FrK2Sb (I-43m) by ML-HSE06 -> electronic permittivity 6.1
C<sub>4</sub>H<sub>14</sub>N<sub>2</sub>O<sub>10</sub>S<sub>2</sub>V (P-1) by ML-r2SCAN+U -> electronic permittivity 2.7
BiSI (bismuth thioiodide) (Pnma) by ML-HSE06 -> electronic permittivity 8
Mg2GeS4 (Fd-3m) by ML-r2SCAN -> electronic permittivity 5.8
Pb<sub>3</sub>Sc<sub>4</sub>O<sub>12</sub> (lead scandium oxide) (R3) by ML-r2SCANh -> electronic permittivity 5.0
MnSb2O4 (P42/mbc) by ML-HSE06 -> electronic permittivity 4.2
Sr<sub>2</sub>FeNbO<sub>6</sub> (strontium iron niobate) (Fm-3m) by ML-PBEsol+U -> electronic permittivity 5.8
SrYAuSe<sub>3</sub> (strontium yttrium gold selenide) (Pnn2) by ML-r2SCAN -> electronic permittivity 7.5
CrGeRuO6 (P42nm) by ML-HSE06 -> electronic permittivity 7.4
FeSi<sub>2</sub> (iron disilicide) (Pnnm) by ML-r2SCAN -> electronic permittivity 23
Hf3PtO8 (P-43m) by ML-PBEsol -> electronic permittivity 6.9
KMg<sub>2</sub>P<sub>3</sub> (potassium magnesium phosphide) (P6<sub>3</sub>/mmc) by ML-r2SCAN -> electronic permittivity by r2SCAN 6.4
B<sub>2</sub>FeS<sub>4</sub> (Fd-3m) by ML-HSE06 -> electronic permittivity 7.1
ZrZnHg<sub>2</sub>Se<sub>2</sub>S<sub>2</sub> (Pmn2<sub>1</sub>) by ML-r2SCAN -> electronic permittivity 9
Tl2Cu2NiF6 (C2/m) by ML-HSE06 -> electronic permittivity 3.4
HfGeSe<sub>3</sub> (Pnma) by ML-r2SCAN and r2SCAN+rVV10 -> electronic permittivity 9
Mg<sub>2</sub>GeO<sub>4</sub> (magnesium orthogermanate) (P-3m1) by ML-HSE06 -> electronic permittivity 2.9
Ra<sub>16</sub>TiSn<sub>7</sub>S<sub>32</sub> (radium titanium tin sulfide) (P1) by ML-r2SCAN -> electronic permittivity by r2SCAN 4.8
AlPSe<sub>2</sub>S<sub>2</sub> (P-4) by ML-r2SCAN -> electronic permittivity by r2SCAN 5.2
TaMgAsO<sub>6</sub> (P6<sub>3</sub>mc) by ML-HSEsol -> electronic permittivity 3.9
Li<sub>3</sub>GeTe<sub>3</sub> (Cmme) by ML-r2SCANh -> electronic permittivity 5.9
RbNaMoO<sub>4</sub> (rubidium sodium molybdenum oxide) (F-43m) by ML-r2SCAN -> electronic permittivity by r2SCAN 2.4
CrAsS<sub>3</sub> (Pnma) by ML-r2SCAN+rVV10 and PBEsol -> electronic permittivity 12
Pd<sub>2</sub>Ga<sub>3</sub>La<sub>2</sub>Cs<sub>3</sub>S<sub>14</sub> (P2<sub>1</sub>/c) by ML-r2SCAN -> electronic permittivity by r2SCAN 5.4
Zr<sub>3</sub>WN<sub>6</sub> (zirconium tungsten nitride) (Ia-3) by ML-r2SCAN -> electronic permittivity by r2SCAN 11
Hg1 Li7 Nb7 O24 Zr1 (R3, #146) by ML-r2SCANh -> electronic permittivity 4.8
Mg<sub>2</sub>V<sub>2</sub>S<sub>7</sub> (magnesium vanadium sulfide) (P2<sub>1</sub>/c) by ML-r2SCAN -> electronic permittivity 6.8
LaBa3As3 (Pnma) by ML-r2SCAN -> electronic permittivity by r2SCAN 9
Cd<sub>8</sub>Zn<sub>8</sub>S<sub>13</sub>O<sub>3</sub> (P-4m2) by ML-HSE06 -> electronic permittivity 5.0
In<sub>7</sub>Ga<sub>4</sub>N<sub>11</sub> (indium gallium nitride) (Cmc2<sub>1</sub>) by ML-r2SCAN -> electronic permittivity 7.4
Ca2Ag2NiO2Se2 (I4/mmm) by ML-r2SCAN and PBEsol+U -> electronic permittivity 9
NbCaLi<sub>7</sub>B<sub>2</sub>O<sub>10</sub> (P2) by ML-r2SCAN -> electronic permittivity 3.1